Estimates for ideal, clean interfaces

At the ML-r²SCAN+rVV10 level, pentavanadium trisilicide (101) (I4/mcm) on top of distrontium silicide (100) (Pnma) (remark: this method failed a lab check: work of separation) shows an ideal work of separation of 1.77 J m⁻².